Note: every value here is a machine-learned estimate of the named method's result; none was calculated or measured. Some random noise has been added.

Next is a single Cr interstitial with O substituting for Si as its nearest neighbour in SiGe (F-43m) (remark: all defects neutral), where ML-HSE06 puts the defect-defect binding energy at 2.7 eV.
The ML-r2SCAN data give the segregation energy per dopant atom for Rh2Ge on Si(001) with an extra Al atom between lattice sites at the interface (remark: an idealized interface) as about -3.9 eV.
For the dopant-decorated vacancy NMg2V in germanium (remark: all defects neutral), the total cluster binding energy expected from ML-HSE06 is 3.9 eV.
Using ML-HSE06, we find that the association energy (energy released on pairing, with all species neutral) for the H_N substitutional defect directly beside the Sc_i defect in GaN is 2.2 eV.
The ML-r2SCAN value of the best-site segregation energy for interstitial Hf at the junction of PdH (relaxed from COD 1539199) and Ge(110) (remark: an idealized interface) is -3.2 eV.
For the As_Si substitutional defect at the interface of amorphous In0.8Nb0.2O1.7 on Si(001) (remark: an idealized interface; a learned potential made the glass), the ML-r2SCAN solute segregation energy (energy with the dopant at its preferred interface site less that with it in the semiconductor) is about -1.0 eV.
